triclinic Mg3In2Se3S3 in P1 was studied in ML-r²SCAN and r²SCAN+rVV10, where its electronic polarisability equals 37.0 Å³ per formula unit.

cubic Cs3NbSe4 in P-43m was studied in ML-r²SCAN and r²SCAN+rVV10, where its electronic polarisability equals 37.7 Å³ per formula unit.

monoclinic KAu2ICl2 in P2_1/m was studied in ML-r²SCAN and r²SCAN+rVV10, where its electronic polarisability equals 21.1 Å³ per formula unit.

rhombohedral AgCoS2 in R-3m was studied in ML-r2SCAN, where its electronic polarisability equals 13.1 Å³ per formula unit.

Within ML-HSE06, Li3NiCoMnO6 in C2 is found to have an electronic polarisability of 12.7 Å³ per formula unit.

tetragonal F4CH in I4_1/a was studied in ML-HSE06, where its electronic polarisability equals 3.79 Å³ per formula unit.

Within ML-HSE06, Bi2CuInO6 in Pbca is found to have an electronic polarisability of 21.3 Å³ per formula unit.

Within ML-HSE06, tetragonal Cd2Sb2O7 in P4_2 is found to have an electronic polarisability of 16.6 Å³ per formula unit.

cubic Ba2CoUO6 in Fm-3m was studied in ML-HSE06, where its electronic polarisability equals 18.7 Å³ per formula unit.

triclinic C6H6Cl2HgN2O in P-1 was studied in ML-HSE06, where its electronic polarisability equals 21.7 Å³ per formula unit.

Within ML-r²SCAN and HSE06, trigonal BaMgSn2Te2O12 in P312 is found to have an electronic polarisability of 24.1 Å³ per formula unit.

rhombohedral RbGdS2 in R-3m was studied in ML-HSE06, where its electronic polarisability equals 14.2 Å³ per formula unit.

Y3RuO7 in C2221 was studied in ML-HSE06, where its electronic polarisability equals 19.1 Å³ per formula unit.

Within ML-HSE06, monoclinic CdWCl6 in P2_1 is found to have an electronic polarisability of 22.5 Å³ per formula unit.

tetragonal Ca2MgSe3 in P-4m2 was studied in ML-HSE06, where its electronic polarisability equals 20.7 Å³ per formula unit.

monoclinic SrBiGaO5 in C2/c was studied in ML-HSE06, where its electronic polarisability equals 13.5 Å³ per formula unit.